Compound & Space group & System & Theory & Remark & Result \\
\hline
HfZr3Ta2Fe3Ru3 & P-3m1 & - & ML-r2SCAN & - & spin polarization at the Fermi level 31 % \\
Ti5Sn3O & P63/mcm & - & ML-r2SCAN & - & CIELAB lightness 74.4 \\
monoclinic La$_{2}$SiO$_{5}$ & P2$_{1}$/c, monoclinic & zirconium on the lanthanum site, under the most favorable growth conditions for the defect & ML-r2SCAN with HSE06 band edges & further charges may be stable & charge-state 0 formation energy (E$_{F}$ at the VB maximum) 2.07 eV \\
HfCr & Pm-3m & - & ML-r2SCAN & - & Young's modulus E 139 GPa \\
orthorhombic Zr$_{20}$WBi$_{11}$ & Amm2, orthorhombic & - & ML-r2SCAN & - & average speed of sound 2.46 km/s \\
orthorhombic Sr$_{2}$PdPtBi$_{4}$ & Amm2, orthorhombic & - & ML-r2SCAN+rVV10 & - & absorptive part of the interband relative permittivity at 1.5 eV 16.6 \\
tetragonal CePaN$_{2}$As & I4mm, tetragonal & - & ML-r2SCAN shifted to the HSE06 gap & - & estimated blueshift of the absorption onset from the bandgap 0.096 eV \\
tetragonal Sr$_{4}$Cu$_{3}$O$_{6}$F$_{2}$ & I4/mmm, tetragonal & - & ML-r2SCAN+U & - & saturation magnetization 0.002 T \\